Machine-learning estimates for possibly hypothetical materials:

## Mg3ZnTe4 (P-43m), I on Te's site
ML-r²SCAN+rVV10 with HSE06 band edges results
remark: further charges may be stable
trap level E_t − E_v (0/-1): 2.83 eV

## In3GaAs4 (No. 215), H_i center
ML-HSE06 results
remark: further charges may be stable
trap level E_t − E_v (+1/0): 0.57 eV